amorphous Zr70Ba30 oxide was studied in ML-r2SCAN with HSE06's shift (remark: a learned potential made the glass; this method failed a lab check), where its estimated optical gap E_opt from Tauc extrapolation equals 5.23 eV.

a-Hf21.5Ta7.4Zr3.2O67.9 was studied in ML-r2SCAN with HSE06's shift (remark: a learned potential made the glass; this method failed a lab check), where its estimated optical gap E_opt from Tauc extrapolation equals 4.96 eV.

a-Si–Sc–O–N (27.7 at.% Si, 10.8 at.% Sc, 41.9 at.% O and 19.7 at.% N) was studied in ML-r2SCAN with HSE06's shift (remark: a learned potential made the glass; this method failed a lab check), where its estimated optical gap E_opt from Tauc extrapolation equals 4.73 eV.

Within ML-r2SCAN with HSE06's shift, amorphous In43Sn22Si19Ga16 oxide (remark: a learned potential made the glass; this method failed a lab check) is found to have an estimated optical gap E_opt from Tauc extrapolation of 2.79 eV.

Within ML-r2SCAN with HSE06's shift, a-Ta26.42Ge2.03Bi0.58O70.97 (remark: a learned potential made the glass; this method failed a lab check) is found to have an estimated optical gap E_opt from Tauc extrapolation of 4.67 eV.

Within ML-r2SCAN with HSE06's shift, a-GaSeS (atomic ratio Ga:Se:S = 21:36:43) (remark: a learned potential made the glass; this method failed a lab check) is found to have an estimated optical gap E_opt from Tauc extrapolation of 1.48 eV.

a-InAgTe (atomic ratio In:Ag:Te = 19:16:65) was studied in ML-r2SCAN with HSE06's shift (remark: a learned potential made the glass; this method failed a lab check), where its estimated optical gap E_opt from Tauc extrapolation equals 0.56 eV.

a-Hf–Sc–Al–O–N (26.1 at.% Hf, 7.5 at.% Sc, 2.1 at.% Al, 59.8 at.% O and 4.5 at.% N) was studied in ML-r2SCAN with HSE06's shift (remark: a learned potential made the glass; this method failed a lab check), where its estimated optical gap E_opt from Tauc extrapolation equals 4.52 eV.

a-Si17.6Bi12.1Nb4.8O65.5 was studied in ML-r2SCAN with HSE06's shift (remark: a learned potential made the glass; this method failed a lab check), where its estimated optical gap E_opt from Tauc extrapolation equals 4.21 eV.

Within ML-r2SCAN with HSE06's shift, a-GeAsSbSe (atomic ratio Ge:As:Sb:Se = 20:24:14:42) (remark: a learned potential made the glass; this method failed a lab check) is found to have an estimated optical gap E_opt from Tauc extrapolation of 1.08 eV.

a-AsSbSe (atomic ratio As:Sb:Se = 25:5:70) was studied in ML-r2SCAN with HSE06's shift (remark: a learned potential made the glass; this method failed a lab check), where its estimated optical gap E_opt from Tauc extrapolation equals 1.42 eV.

Within ML-r2SCAN with HSE06's shift, amorphous In68Ti24W8 oxide (remark: a learned potential made the glass; this method failed a lab check) is found to have an estimated optical gap E_opt from Tauc extrapolation of 3.45 eV.

a-GeSiSbSe (atomic ratio Ge:Si:Sb:Se = 9:6:22:63) was studied in ML-r2SCAN with HSE06's shift (remark: a learned potential made the glass; this method failed a lab check), where its estimated optical gap E_opt from Tauc extrapolation equals 1.67 eV.

Within ML-r2SCAN with HSE06's shift, a-AgSe (atomic ratio Ag:Se = 32:68) (remark: a learned potential made the glass; this method failed a lab check) is found to have an estimated optical gap E_opt from Tauc extrapolation of 0.72 eV.

a-Te26.8Si3.7Y3.4O66.1 was studied in ML-r2SCAN with HSE06's shift (remark: a learned potential made the glass; this method failed a lab check), where its estimated optical gap E_opt from Tauc extrapolation equals 3.67 eV.

Within ML-r2SCAN with HSE06's shift, a-La22.6Hf10.9Ba5.4O61.1 (remark: a learned potential made the glass; this method failed a lab check) is found to have an estimated optical gap E_opt from Tauc extrapolation of 5.10 eV.